Provenance: each value below was estimated by a machine-learned model emulating the named method, and none was calculated or measured. Some random noise has been added.

The surrogate HSE06 association energy (energy released on pairing, with all species neutral) for substitutional Sr on the Ge site immediately neighbouring substitutional Co on the Si site in SiGe is 2.1 eV.
If you need the neutral-pair binding energy for a complex of Pt occupying one Si site and the Li_Si substitutional defect at nearest-neighbour separation in SiGe, ordered as zinc blende (the real alloy is random), surrogate HSE06 gives about 0.7 eV.
Surrogate HSE06 trap binding energy (last interstitial only, all species neutral, positive if trapped) for silicon containing the Hf_i defect attached to the C4V complex: 5.87 eV.
For reference, the surrogate HSE06 interstitial binding energy (relative to the existing neutral cluster and a distant neutral interstitial, positive if bound) for the complex formed when the Pt interstitial joins the dopant-decorated vacancy Si4V in Ge is 5.07 eV.
Within surrogate r2SCAN+rVV10, the interfacial work of separation for Cu(111) on β-gallia-type Ga2O3(100) with a sheet density of 1.1e15 H atoms per cm² between them (remark: this method failed a lab check: a work of adhesion's change between two substrates) comes to about 0.51 J/m².
